Estimates for ideal, clean interfaces

Within ML-r2SCAN+rVV10, bismuth indate (100) covered by ScPt (110) (remark: this method failed a lab check: work of separation) is found to have a W_sep of 2.43 J/m2.
Within ML-r2SCAN+rVV10, Nb(110) on RuO2(100) (rutile structure) (remark: this method has passed no lab check, and failed one on pairs that react) is found to have a W_sep of 4.9 J/m2.
Within ML-r2SCAN+rVV10, lanthanum oxysulfide (01-11) covered by scandium trialuminide (100) (remark: this method failed a lab check: work of separation) is found to have a W_sep of 1.22 J/m2.
Within ML-r2SCAN+rVV10, lithium fluoride (100) covered by scandium monotelluride (10-13) (remark: this method failed a lab check: work of separation) is found to have a W_sep of 0.54 J/m2.
Within ML-r2SCAN+rVV10, SrMg2As2 (10-11) covered by cubic gallium nitride (110) is found to have a W_sep of 0.99 J/m2.
Within ML-r2SCAN+rVV10, β-W (100) covered by HfSiS (001) is found to have a W_sep of 2.62 J/m2.
Within ML-r2SCAN+rVV10, Pm-3m TiIr3(111) on Fm-3m LaMg3(111) is found to have a W_sep of 3.61 J/m2.
zinc tin arsenide (110) covered by VTc (110) was studied in ML-r2SCAN+rVV10 (remark: this method failed a lab check: work of separation), where its W_sep equals 2.8 J/m2.
Within ML-r2SCAN+rVV10, VRh3 (100) covered by niobium-tin (111) is found to have a W_sep of 4.49 J/m2.
Within ML-r2SCAN+rVV10, the interface between hafnium (0001) and tungsten dioxide (100) (remark: this method has passed no lab check, and failed one on pairs that react) is found to have a W_sep of 3.43 J/m2.
Within ML-r2SCAN+rVV10, TmAu (111) covered by Cu3Al (100) is found to have a W_sep of 2.62 J/m2.
ruthenium (0001) covered by ruthenium aluminide (100) was studied in ML-r2SCAN+rVV10, where its W_sep equals 5.13 J/m2.
Within ML-r2SCAN+rVV10, HfW2 (111) covered by ScRh3 (111) is found to have a W_sep of 5.49 J/m2.
SrZnF4 (001) covered by strontium titanate (100) was studied in ML-r2SCAN+rVV10, where its W_sep equals 1.3 J/m2.
Pm-3m HfIr3(100) on Fm-3m CoSi2(110) was studied in ML-r2SCAN+rVV10, where its W_sep equals 5.09 J/m2.
Within ML-r2SCAN+rVV10, the interface between iridium (001) and Ta-ended Ta2AlC (0001) (remark: this method has passed no lab check, and failed one on pairs that react) is found to have a W_sep of 7.14 J/m2.
FeAl6 (100) covered by Mo3B2 (110) was studied in ML-r2SCAN+rVV10, where its W_sep equals 4.17 J/m2.
Im-3m Cr(100) on P-3m1 SrZn2P2(0001) was studied in ML-r2SCAN+rVV10 (remark: this method failed a lab check: work of separation), where its W_sep equals 2.1 J/m2.
the interface between lithium (110) and zirconium carbide (001) was studied in ML-r2SCAN+rVV10 (remark: this method has passed no lab check, and failed one on pairs that react), where its W_sep equals 1.6 J/m2.
C2/c GdNbO4(110) on R-3m Ba3Nb2O8(01-12) was studied in ML-r2SCAN+rVV10, where its W_sep equals 1.31 J/m2.
copper germanium sulfide (010) covered by LaMg3 (110) was studied in ML-r2SCAN+rVV10 (remark: this method failed a lab check: work of separation), where its W_sep equals 2.16 J/m2.
Within ML-r2SCAN+rVV10, Ta(110) on InTaO4(−111) (wolframite structure) (remark: this method failed a lab check: a work of adhesion's change between two substrates) is found to have a W_sep of 2.67 J/m2.
Within ML-r2SCAN+rVV10, C2/m NbAs2(10-1) on P3121 AlPO4(0001) (remark: this method failed a lab check: work of separation) is found to have a W_sep of 0.69 J/m2.
Within ML-r2SCAN+rVV10, P42/mnm TaO2(100) on Fm-3m Cu(100) is found to have a W_sep of 0.83 J/m2.